ML-r²SCAN predicts that a (001) slab of GaV2 (space group Pnma) has a mean tensile surface stress (τ_11 + τ_22)/2 of 1.40 N/m.

ML-r²SCAN predicts that a (10-14) slab of Al7Ca2 (space group R-3m) has a mean tensile surface stress (τ_11 + τ_22)/2 of 1.21 N/m.

ML-r2SCAN+rVV10 predicts that a (001) slab of GaCuS2 (space group I-42d) has a mean tensile surface stress (τ_11 + τ_22)/2 of 0.22 N/m.

ML-r²SCAN predicts that a (101) slab of Ag4Al3 (space group I4/mmm) has a mean tensile surface stress (τ_11 + τ_22)/2 of 1.23 N/m.

ML-r²SCAN gives a (011) slab of IrC2O6 (space group P2_1/c) a mean tensile surface stress (τ_11 + τ_22)/2 of -0.16 N/m.

ML-r²SCAN predicts that the (001) surface of Ni2CoSnS4 (space group I-42m) has a mean tensile surface stress (τ_11 + τ_22)/2 of 0.21 N/m.

ML-r²SCAN predicts that the (120) surface of TaNi3 (space group Pmmn) has a mean tensile surface stress (τ_11 + τ_22)/2 of 2.62 N/m.

ML-r²SCAN predicts that the (20-21) surface of Ni4Cu2Si7 (space group P-3) has a mean tensile surface stress (τ_11 + τ_22)/2 of 1.05 N/m.